# ML estimates for real and hypothetical materials (not first-principles results)

Within ML-r2SCAN, silver sulfide (Ag$_{2}$S) (P4/nmm, no. 129) (temp. 300 K) is found to have an isotopically pure lattice thermal conductivity of 0.7 W m⁻¹ K⁻¹.
Within ML-r2SCAN, NaPrTiO4 (P4/nmm) (at 300 K) is found to have an isotopically pure lattice thermal conductivity of 3.2 W m⁻¹ K⁻¹.